Properties predicted by machine learning:

Co2Ga6PrYb3P8 [C2]
functional: ML-PBEsol with spin–orbit coupling
electrical resistivity at 300 K: 94 μΩ·cm

Ga2Co15Th2(10-17) [R-3m]
functional: ML-r²SCAN
surface energy per unit area: 1.98 J m-2

Nb2Te5 [P-3m1]
functional: ML-r²SCAN
electrical resistivity at 300 K: 147 μΩ·cm

Mg2SnO4 (magnesium orthostannate) [Cmmm]
functional: ML-r²SCAN+U
K0: 123 GPa

rhombohedral Y2C(0001) contact on ε-GaSe(0001)
functional: ML-r²SCAN+rVV10 with HSE06 band edges
remark: this method failed a lab check
Ec − EF at the interface: 1.10 eV

amorphous Al47Hf44Ca9 oxynitride with 53% N
functional: ML-r²SCAN
remark: a learned potential made the glass
static relative permittivity εr: 16.2

InP1−xSbx (x = 0.4375)/AlSb grown on InAs(110)
functional: ML-HSE06 with spin–orbit coupling
remark: this method failed a lab check
valence band offset of InP0.5625Sb0.4375 with respect to AlSb: 0.00 eV

Mn6Cr [Cmcm]
functional: ML-r²SCAN
predicted bandgap energy: 0.00 eV

AlxGa1−xAs (x = 0.125)/AlxGa1−xAs (x = 0.625) grown on InP(001)
functional: ML-HSE06 with spin–orbit coupling
remark: this method failed a lab check
valence band offset of Al0.125Ga0.875As with respect to Al0.625Ga0.375As: 0.29 eV

Ba2SiO4 [I4/mmm], V on Si's site, in the growth that favours it most
functional: ML-r²SCAN with HSE06 band edges
remark: further charges may be stable
formation energy with the Fermi level at midgap: -0.36 eV

film of chalcopyrite CuAlTe2(001) on tetragonal Ba3In2O6(001)
functional: ML-r²SCAN+rVV10 with HSE06 band edges
valence band offset of CuAlTe2 with respect to Ba3In2O6: 0.03 eV

amorphous Si46Al45Y9 oxide
functional: ML-r²SCAN
remark: a learned potential made the glass
formation energy per atom: -3.08 eV per atom